Approximate values: calculated results with some random noise added.

Next is a 2-fold supercell of the Σ5(310) boundary in Mo with C segregated interstitially at positions 1 and 2, where approximate r2SCAN (VASP, on a learned potential's structure, cutoff ev: 450, grain ang: 14, mesh ang: 32, relaxed ang: 10, semicore: True) puts the segregation energy per defect at -1.76 eV.
With exchange and correlation described by approximate dielectric-dependent hybrid + spin-orbit coupling, the conduction band offset ΔE_c (positive if lower in LaScO3) for LaScO3/K0.5Ag0.5Ta0.25Nb0.75O3 on K0.5Ag0.5Ta0.25Nb0.75O3(001) (remark: this method failed a lab check: barrier for electrons) is about -2.81 eV.
Next is the interface of Al0.25Ga0.75As grown on (001) GaAs, where approximate HSE06 puts the conduction band offset ΔE_c (positive if lower in GaAs) at about 0.2 eV.
In the case of Li on 3C-SiC(110) (remark: this method failed its lab check), the n-type SBH from approximate r2SCAN with HSE06 band edges is 1.4 eV.
We report the approximate r2SCAN minimum energy found with respect to the nearest pair for charge 0 and defect–defect distance 4.35 Å for a vacancy of C next to a vacancy of C in 4H-SiC (P63mc) as 1.7 eV.
The approximate HSE06 number for the binding energy (neutral pair from neutral constituents, positive means attraction) of a pair made of boron on the silicon site and a vacant carbon site in 3C-silicon carbide is about 3.9 eV.
In the approximate HSE06 description of a pair made of substitutional sulfur and substitutional tin in alpha-germanium, the (+2/+1) charge transition level below the CBM is about 0.2 eV.
Estimated n-type SBH for V(110) on top of BaO-terminated BaZrO3(001) (cubic perovskite structure) (approximate r2SCAN+rVV10 with HSE06 band edges): 0.58 eV.
In this work, the energy on the P site in the third In0.5Ga0.5P atomic layer relative to the main interface site for the In0.5Al0.5P/In0.5Ga0.5P(001) heterojunction with an interfacial Sb_P defect (1.55×10¹⁴ atoms/cm²) at the approximate HSE06 level is about -0.03 eV.
The entry for argon interstitial migration in ordered crystalline IGZO (No. 10, net charge 0) records the approximate r2SCAN upper bound on the 3D migration barrier as 3.33 eV.
The approximate r2SCAN (VASP, relaxed) result for the E_seg (bulk → site) of Se substituting for Ge in the amorphous layer at the Ti0.50(Si,Ge)0.50/Si0.5Ge0.5 interface (site 1, coordinated by 3 Ti, 1 Ge and 3 Si, sample 21) is about -2.34 eV.
The approximate HSE06 value of the binding energy (neutral pair from neutral constituents, positive means attraction) for In on Si's site next to interstitial H in diamond cubic Si (Fd-3m) is about 2.01 eV.
When the InP/InAs0.5P0.5 interface grown on InP(110) is treated with approximate HSE06 + spin-orbit coupling, the conduction band offset ΔE_c (positive if lower in InP) is about -0.20 eV.
Next is the Ir Σ11(113) GB with Si substituted at its most open site, where approximate r2SCAN (Ansatz, on a learned potential's structure, mesh ang: 24) puts the segregation energy per defect at about -0.45 eV.
With approximate r2SCAN, the metastable (−1/−2) charge transition level above the VBM for Al on Zr's site next to Y on Zr's site in monoclinic ZrO2 (P21/c) is 0.86 eV.
Estimated unrelaxed work of separation for crystalline IrV on amorphous HfSiO4 with 7 O/nm² between them (remark: a learned potential made the glass) (approximate r2SCAN): about 1.63 J/m^2.
With exchange and correlation described by approximate r2SCAN (VASP, on a learned potential's structure, cutoff ev: 450, mesh ang: 32, semicore: True), the segregation energy per defect for a (11-22) grain boundary in ruthenium with sulfur occupying interstitial position 2 is about -0.04 eV.
The approximate r2SCAN functional places the segregation energy from bulk Si0.5Ge0.5 for Si0.5Ge0.5 on (001) Si with Ga substitution for either Ge or Si at the interface (1.69×10¹⁴ atoms/cm²) (remark: the alloy is an ordered stand-in) at 0.08 eV.
